Machine-learning estimates, not calculations

Compound, Space group, System, Method, Remark, Result
hafnium(IV) oxide, No. 29, (Feᵢ + Hᵢ) complex, ML-estimated HSE06, shallow levels aren't counted, (-1/-3) defect level above the top of the valence band 5.46 eV
wurtzite GaN, P63mc, Hf on Ga's site next to interstitial Be, ML-predicted HSE06, shallow levels aren't counted, (+3/+1) defect level above the top of the valence band 2.84 eV
4H-carborundum, -, pair made of Hf at the C position and vanadium at the Si position, estimated HSE06, shallow levels aren't counted, (+3/+2) defect level above the top of the valence band 0.3 eV
beta-Si3N4, P63/m, Be on Si's site next to Sn on Si's site, estimated HSE06, shallow levels aren't counted, acceptor ionization energy (0/-1) 0.81 eV